# Neural-network predictions for real and hypothetical materials (not simulated directly)

With ML-r²SCAN+U, we obtain for IrSnPO6 [#7] (remark: without LO-TO splitting) a highest zone-center phonon of 979 cm-1.
With ML-r²SCAN+rVV10, we obtain for C2/c CaGa4O7(100) on Fd-3m Si(100) (remark: this method failed a lab check) a work of separation of 2.36 J/m².
Calculations on TaNbSe4 [#12] with ML-r²SCAN+rVV10 yield a shear modulus of 28.1 GPa.
With ML-DFT (PBEsol), we obtain for the La4In3O10(001) surface [#139] a work function of 3.22 eV.